Machine-learning estimates, not calculations

niobium nitride (10-10) (P-6m2)/BeO2H2 (001) (P212121) interface | ML-predicted r²SCAN+rVV10 (remark: this method failed a lab check: work of separation) | work of interfacial separation 0.56 J m⁻²
barium orthotitanate (010) (P21/c)/4H silicon carbide (0001)A interface | ML-predicted r²SCAN+rVV10 | work of interfacial separation 1.69 J m⁻²
titanium disilicide (010) (Cmcm)/yttrium fluorosulfide (10-10) (P63/mmc) interface | ML-predicted r²SCAN+rVV10 (remark: this method failed a lab check: work of separation) | work of interfacial separation 1.1 J m⁻²
TaNi2 (112) (I4/mmm)/HfPdSn (100) (F-43m) interface | ML-predicted r²SCAN+rVV10 (remark: this method failed a lab check: work of separation) | work of interfacial separation 3.84 J m⁻²
Fm-3m Rh(100) on P42/n Zr3Ge(100) | ML-predicted r²SCAN+rVV10 | work of interfacial separation 5.18 J m⁻²
Ta3Al2C (100) (P4132)/lanthanum vanadate (001) (P21/c) interface | ML-predicted r²SCAN+rVV10 (remark: this method failed a lab check: work of separation) | work of interfacial separation 2.17 J m⁻²
lithium (111) (Im-3m)/erbium oxyselenide (0001) (P-3m1) interface | ML-predicted r²SCAN+rVV10 (remark: this method failed a lab check: work of separation) | work of interfacial separation 1.32 J m⁻²
I41/amd Sn(101) on Pm-3m CoAl(111) | ML-predicted r²SCAN+rVV10 | work of interfacial separation 3.41 J m⁻²
thorium monoselenide (100) (Fm-3m)/boron nitride (0001) (P63/mmc) interface | ML-predicted r²SCAN+rVV10 (remark: this method failed a lab check: work of separation) | work of interfacial separation 0.34 J m⁻²
ZrPtGe (100) (Pnma)/Pd7Se2 (10-1) (P21/c) interface | ML-predicted r²SCAN+rVV10 | work of interfacial separation 4.21 J m⁻²
nickel antimonide (0001) (P63/mmc)/calcium carbonate (0001) (R-3c) interface | ML-predicted r²SCAN+rVV10 (remark: this method failed a lab check: work of separation) | work of interfacial separation 0.91 J m⁻²
rubidium calcium fluoride (110) (Pm-3m)/boron subarsenide (10-11) (R-3m) interface | ML-predicted r²SCAN+rVV10 | work of interfacial separation 1.32 J m⁻²